RbP4N7 in Pnma by ML-GGA-PBEsol => shear modulus of elasticity 88 GPa
Ti2O(0001) [P-3m1]/Ba3P2O8(0001) [R-3m] by ML-r2SCAN+rVV10 with HSE06 band edges (remark: this method failed a lab check) => Ec − EF at the interface 1.9 eV
trigonal Sr3CaIn2F14 in P312 by ML-r²SCAN => clamped-ion permittivity ε∞ computed with the r2SCAN functional 2.2
monolayer BiOI on Ag(110) by ML-r2SCAN+rVV10 with HSE06 band edges (remark: this method failed a lab check) => Ec − EF at the interface -0.6 eV
weberite-type Na2Te2O7 by ML-r²SCAN => predicted band gap 1.7 eV
tetragonal ordered Cu5Sb0.5P3.5 in I4 by ML-r²SCAN => bare plasma frequency ωpl 3.7 eV
trigonal YNi2SbO6 in P3m1, K(i) by an ML model of the study of a defect (r2SCAN, against HSE06's band edges, with one trapped carrier's self-interaction removed) (remark: further charges may be stable) => formation energy of the defect with the Fermi level at mid-gap, under growth conditions that favour it 5.7 eV
In2Si2O7(110) [C2/m]/CsPbBr3(110) [Pm-3m] stack by ML-r2SCAN+rVV10 with HSE06 band edges => valence band offset (film relative to the substrate) -3.3 eV